Estimated by a model fitted to DFT

surrogate r2SCAN+rVV10 gives P63/mcm Zr5Al3C(10-11) on Fm-3m Ca(111) a work per unit area to separate the interface into two free surfaces of 1.83 J m-2.
surrogate r2SCAN+rVV10 predicts that the tetragonal FeNi(101)/rhombohedral PdCoO2(01-15) interface has a work per unit area to separate the interface into two free surfaces of 3.18 J m-2.
surrogate r2SCAN+rVV10 gives the L10 NbIr(100)/orthorhombic Nb5B6(010) interface a work per unit area to separate the interface into two free surfaces of 5.11 J m-2.
surrogate r2SCAN+rVV10 predicts that the tetragonal WSi2(001)/cubic In2O3(100) interface (remark: this method failed a lab check: work of separation) has a work per unit area to separate the interface into two free surfaces of 2.04 J m-2.